1. monoclinic Al₃In₁₂Bi₂PSe₆ (C2/m, monoclinic): ML-r²SCAN best-axis ρλ 28 ×10⁻¹⁶ Ω m²
2. monoclinic Sc-Cd-Ag-Sn compound Sc₃Cd₃AgSn₁₅ (C2/m, monoclinic): ML-r²SCAN best-axis ρλ 17 ×10⁻¹⁶ Ω m²